These calculated values have been blurred a little, so none is exact

The Mg_Hf substitutional defect with Ba on the Hf sublattice as its nearest neighbour in baddeleyite-type HfO2 was studied in approximate HSE06 (remark: the host may rearrange around Ba_Hf–Mg_Hf(0); the host may rearrange around Ba_Hf(0)), where its pair binding energy at total charge 0 equals 1.45 eV. Within approximate HSE06, N on Si's site next to N on Si's site in diamond cubic Si (Fd-3m) is found to have a binding energy of the 0 complex of 3.16 eV. A sodium atom occupying a magnesium site beside fluorine in place of one oxygen atom in periclase (MgO) was studied in approximate HSE06, where its equilibrium binding energy at mid-gap equals 0.82 eV. Be on B's site next to a vacancy of N in cubic BN was studied in approximate HSE06 (remark: v_N can rearrange into a lower defect), where its fixed-charge binding energy (q = -1) equals 0.8 eV. Within approximate HSE06, a nearest-neighbor pair of Sn at an In site and Ga substituting for Zn in crystalline InGaZnO4, with Ga and Zn ordered in rows is found to have a charge-neutral pair binding energy of -0.28 eV. Within approximate HSE06, a Si_Ga substitution next to interstitial H in α-GaN is found to have a fixed-charge binding energy for Si_Ga(+1) + H_i(-1) → Si_Ga–H_i(0) of 0.86 eV. Al on Zr's site next to a vacancy of O in HfZrO4 (Pc) (an ordered alloy) was studied in approximate HSE06, where its neutral-state association energy equals 3.64 eV.